Rough figures, taken from calculations and perturbed at random

With approximate HSE, we obtain for a vacancy of O next to interstitial H in monoclinic HfO2 (P21/c) (remark: the atom fills the vacancy) a transition level above valence band (+1/-1) of 4.81 eV.